Learned estimates of DFT results for known or invented materials (not calculations):

compound & space group & case & method & surface energy σ [J m-2] \\
\hline
Sc$_3$InO$_6$ (11-20) & R3, No. 146 & - & ML-r²SCAN & 1.62 \\
Pd$_2$In$_2$Al (0001) & P-3m1, No. 164 & - & ML-r²SCAN & 1.11 \\
Ba2GdCu5S6 & C2/m & (111) surface & ML-r²SCAN & 0.51 \\
ScHf$_4$Al (11-1) & C2/m, No. 12 & - & ML-r²SCAN & 1.87 \\